Estimates from a network trained on simulations.

YIr4B4 (space group P4_2/nmc, No. 137), neutral Ir vacancy (VIr), Ir-rich by ML-r2SCAN meta-GGA -> formation energy 1.9 eV
Fe4Pt5Au (space group Cm, No. 8), neutral Au vacancy (VAu), Au-rich by ML-r2SCAN meta-GGA -> formation energy 0.9 eV
Na2Zn4S3 (space group C2/m, No. 12), neutral Zn vacancy (VZn), Zn-rich by ML-r2SCAN meta-GGA -> formation energy 0.2 eV
Sr7Ce3TeO12 (space group I4_1/amd, No. 141), neutral O vacancy (VO), O-rich by ML-r2SCAN meta-GGA -> formation energy 5.6 eV
MgTa2C2 (space group Immm), neutral C vacancy, C-rich by ML-r2SCAN meta-GGA -> formation energy 2.2 eV
CoHfO3 (space group R-3), neutral O vacancy, O-rich by ML-r2SCAN+U -> formation energy 6.2 eV
Zn3Ba2 (space group R-3m, No. 166), neutral Zn vacancy (VZn), Zn-rich by ML-r2SCAN meta-GGA -> formation energy 0.5 eV
CaGeSe2 (space group Pmc2_1, No. 26), neutral Ge vacancy (VGe), Ge-rich by ML-r2SCAN+rVV10 -> formation energy 1.1 eV
HfPt6Si4 (space group P-6m2, No. 187), neutral Pt vacancy (VPt), Pt-rich by ML-r2SCAN meta-GGA -> formation energy 0.8 eV
SrLaMnAlO6 (space group P4/nmm), neutral Sr vacancy, Sr-rich by ML-r2SCAN+rVV10 -> formation energy 9.9 eV
Ba2SrSbO6 (space group Fm-3m), neutral O vacancy, O-rich by ML-r2SCAN meta-GGA -> formation energy -0.2 eV
Sr3Ga2Zn2 (space group Immm, No. 71), neutral Ga vacancy (VGa), Ga-rich by ML-r2SCAN meta-GGA -> formation energy 1.5 eV
WGaB (space group Cmcm, No. 63), neutral Ga vacancy (VGa), Ga-rich by ML-r2SCAN meta-GGA -> formation energy 0.0 eV
Hf6Ga3Ag (space group Cm, No. 8), neutral Ga vacancy (VGa), Ga-rich by ML-r2SCAN meta-GGA -> formation energy 3.0 eV
Sn4SbAsSe2 (space group P2/m, No. 10), neutral Se vacancy (VSe), Se-rich by ML-r2SCAN+rVV10 -> formation energy 1.6 eV
ZnGa2SiN4 (space group Pc, No. 7), neutral N vacancy (VN), N-rich by ML-r2SCAN meta-GGA -> formation energy 4.5 eV
Nb2CoSi2 (space group C2/m, No. 12), neutral Co vacancy (VCo), Co-rich by ML-r2SCAN meta-GGA -> formation energy 1.6 eV
Mo2Al3 (space group P4_132, No. 213), neutral Al vacancy (VAl), Al-rich by ML-r2SCAN meta-GGA -> formation energy 2.0 eV
Ag4USe5 (space group I4/m), neutral Se vacancy, Se-rich by ML-r2SCAN meta-GGA -> formation energy 1.4 eV
SrTi4Ni2TeO13 (space group C2/m), neutral O vacancy, O-rich by ML-r2SCAN+U -> formation energy 3.6 eV
K4Si3O10 (space group I4/mmm, No. 139), neutral O vacancy (VO), O-rich by ML-r2SCAN meta-GGA -> formation energy 0.5 eV
Ba5Ga4Te4Se7 (space group Imm2), neutral Ga vacancy, Ga-rich by ML-r2SCAN+rVV10 -> formation energy 2.9 eV
Cs2Ba2SrO4 (space group P2_1/c, No. 14), neutral Cs vacancy (VCs), Cs-rich by ML-r2SCAN meta-GGA -> formation energy 2.7 eV
calcium iridate (space group Pnma, No. 62), neutral Ca vacancy (VCa), Ca-rich by ML-r2SCAN meta-GGA -> formation energy 7.0 eV